Approximate values from a learned model for known or invented materials

[ML-r²SCAN+rVV10] As2Te5 (Cc), 300 K: isotopically pure lattice thermal conductivity = 0.63 W/m·K
[ML-r²SCAN+rVV10] LaTl3Cl6 (P21/c): electron effective mass m* = 3.4 m₀
[ML-r²SCAN] Zn4Ca3Sr (P4/mmm): predicted E_g = 0.00 eV
[ML-r²SCAN+rVV10 with HSE06 band edges] Re(0001) on HfO2(001) (tetragonal zirconia structure): n-SBH = 2.01 eV
[ML-r²SCAN] barite-type MnBaO4(110) surface: surface energy γ = 0.37 J m-2
[ML-r²SCAN] amorphous SiO2/HfO2 gate stack with 10.9×10¹⁴ cations/cm² in its 50% Pm–50% Sm oxide dipole layer (remark: a learned potential made the glass; this method failed a lab check; the HfO2 is largely crystalline): threshold voltage shift = -0.530 V
[an ML model of a dielectric-dependent hybrid + spin-orbit coupling] SrSnO3/K0.5Na0.5NbO3, pseudomorphic on CaZrO3(001) (remark: this method failed a lab check): conduction band discontinuity ΔE_c (positive if higher in the second layer) = -0.73 eV
[ML-HSE06 + spin-orbit coupling] In0.1875Al0.125Ga0.6875As/In0.1875Al0.8125As0.6875Sb0.3125, pseudomorphic on GaAs(001) (remark: this method failed a lab check): conduction band discontinuity ΔE_c (positive if higher in the second layer) = 0.16 eV
[ML-r²SCAN+rVV10 with HSE06 band edges] I4/m Hf5Te4(110) on P-4m2 AlInAs2(112) [zincblende (110)] (remark: this method failed a lab check): n-SBH = 0.65 eV
[ML-r²SCAN+rVV10] KW2O2Cl6 bilayer (remark: this method failed a lab check): work of adhesion (W_ad) = 0.238 J m-2
[an ML model of the study of a defect (r²SCAN, against HSE06's band edges)] TeSnB2O6 (R-3), point defect V_{O} (remark: further charges may be stable): energy of formation of the defect with the Fermi energy at the gap centre, in the growth limit that favours it = 2.76 eV
[ML-r²SCAN] SiRu on amorphous Al2O3 (remark: a learned potential made the glass): unrelaxed W_sep = 1.17 J m-2